Estimates from a network trained on simulations for materials that may not exist (not first-principles results).

Cs₇SbO₆ (#146); ML-HSE06; high-frequency dielectric constant: 3.17
Li₃ZnCl₅ (lithium zinc chloride) (#1); ML-HSE06; high-frequency dielectric constant: 2.59